| formula | space group | case | method | remark | result |
|---|---|---|---|---|---|
| Al4Pr3Si6 | P-3m1 | - | ML-r²SCAN | - | plasma frequency ωp 3.88 eV |
| Cd0.4375Zn0.5625Se–Cd0.5625Mg0.4375S0.6875Te0.3125 heterointerface on InP(001) | - | - | ML-HSE06 + SOC | this method failed a lab check | band offset CBM(Cd0.5625Mg0.4375S0.6875Te0.3125) − CBM(Zn0.5625Cd0.4375Se) 0.24 eV |
| Si0.68Y0.18Sc0.14O1.84 glass | - | - | ML-r²SCAN | a learned potential made the glass | total dielectric constant (electronic + ionic) 7.45 |
| P2S8Zn3 | I-4m2 | - | ML-r²SCAN+rVV10 | - | ΔEf -0.56 eV atom⁻¹ |
| Zn2ZrMoN4 | C2/c | - | ML-r²SCAN | - | predicted band gap 0.13 eV |
| N3SY4 | P6_3/mmc | neutral N vacancy (VN), N-rich limit | ML-r²SCAN | - | defect formation enthalpy ΔHf 4.42 eV |
| monolayer SnO on TaS2 | - | - | ML-r²SCAN+rVV10 with HSE06 band edges | this method failed a lab check | Schottky barrier to the conduction band 3.28 eV |
| Al0.54Si0.23La0.23O1.615 glass | - | - | ML-HSE | a learned potential made the glass | predicted band gap including tail states 5.50 eV |
| S41Sb34Si11Ti14 glass | - | - | ML-r²SCAN+rVV10 | a learned potential made the glass | Young's modulus 29.3 GPa |
| glassy Al₂O₃-CaO-ZrO₂ (molar ratio 28.2:42.3:29.5) | - | - | ML-r²SCAN+rVV10 | a learned potential made the glass | Young's modulus 106 GPa |
| Th2Ta11C12 | P-3 | - | ML-r²SCAN | - | predicted band gap 0.00 eV |
| Mg6ZnSn | P4/mmm | - | ML-r²SCAN | - | shear modulus 22.3 GPa |